Provenance: each value below was estimated by a machine-learned model emulating the named method, and none was calculated or measured. Some random noise has been added.

ML-predicted HSE | the Mo interstitial added to the vacancy-dopant cluster BV in Ge (remark: all defects neutral) | incremental interstitial binding energy | 4.29 eV
Our ML-predicted HSE estimate of the association energy (neutral defects, energy released on pairing) for a substitutional Y impurity at the Ge site neighboring a substitutional vanadium impurity at the Si site in zinc-blende SiGe (#216, alloy in an ordered configuration) is about 3.36 eV.
For an aluminum interstitial defect complexed with a substitutional cadmium atom in Ge, we find the ML-predicted HSE Eb for neutral defects (> 0 is attractive) to be about 2.2 eV.
Going by ML-predicted HSE, the pair binding energy (neutral pair from neutral constituents, > 0 is attractive) for Mn on Ge's site next to interstitial O in diamond-cubic Ge (Fd-3m) should be 1.2 eV.
The ML-predicted HSE E_b (> 0 is attractive) for neutral pair from neutral constituents for As substituting for Ge paired with Sr substituting for Ge in zinc-blende Si0.5Ge0.5 (F-43m, #216, an ordered alloy) is 1.35 eV.
With the ML-predicted HSE functional, the binding energy of the complex for neutral defects (energy released on pairing) for substitutional Te paired with substitutional Ta (Te(Si)–Ta(Si)) in Si-I works out to 1.41 eV.
